Estimates, from a fitted model

Table. ML-estimated T_m [kelvin].
LaLiO2 is 1942
Ag$_2$Hf$_3$Rb$_6$Cl$_{20}$ is 900
I$_3$N is 306
Pd$_2$Ti is 1728
Ta$_6$CaO$_8$ is 2361
Ge0.83Zr0.17O2 is 1515
orthorhombic Au$_2$S$_3$ (Fdd2, no. 43) is 718
Ni$_{0.9616}$Pt$_{0.0614}$As is 1216
RuPdBi$_6$ is 742
Li3In is 748
PrRb$_3$I$_6$ is 882
Pd$_2$AlTi is 1727
OsC$_{14}$Cl$_{14}$ is 519
Tl$_{0.93}$Cd$_{2.15}$In$_{0.93}$Se$_{3.6}$Al$_{0.4}$ is 991
tetragonal MnCs$_3$S$_5$ (I4/mcm, no. 140) is 900
tetragonal Rh$_2$CoBi (I4/mmm, no. 139) is 1327